GdLu2H3O3 (space group Pnma), C on O's site by ML-HSE (remark: further charges may be stable) -> (+1/0) defect level above the top of the valence band 2.0 eV
Na2AsTe3 (space group P21/c), interstitial Te by ML-HSE (remark: further charges may be stable) -> (+1/0) defect level above the top of the valence band 0.4 eV
Ba2MgC6O6N6 (space group R-3), Ni on Mg's site by ML-DD-RSH-CAM (remark: further charges may be stable) -> (+1/0) defect level above the top of the valence band 1.3 eV
monoclinic K2HgTe (space group C2), mercury self-interstitial by ML-r2SCAN+rVV10 with HSE06 band edges (remark: further charges may be stable) -> (+1/0) defect level above the top of the valence band 1.3 eV
monoclinic LiGa(NH2)4 (space group P2_1), hydrogen vacancy by ML-DD-RSH-CAM (remark: further charges may be stable) -> (+1/0) defect level above the top of the valence band 3.3 eV
Ca2PtSnO6 (space group P21/c), Sb on Sn's site by ML-HSE (remark: further charges may be stable) -> (+1/0) defect level above the top of the valence band 2.3 eV
tetragonal Li8N2Te (space group I4_1md), substitutional copper on the lithium site by ML-r2SCAN with HSE06 band edges (remark: further charges may be stable) -> (+1/0) defect level above the top of the valence band 0.8 eV
hexagonal AgCuGa2O4 (space group P-6m2), substitutional magnesium on the copper site by ML-r2SCAN with HSE06 band edges (remark: further charges may be stable) -> (+1/0) defect level above the top of the valence band 1.6 eV